These calculated values have been blurred a little, so none is exact

compound & system & theory & pairing energy (positive = bound) for Fermi level at the conduction band minimum [eV] \\
\hline
low quartz (silicon dioxide) & As$_\text{Si}$-Ga$_\text{Si}$ & approximate HSE06 & -0.98 \\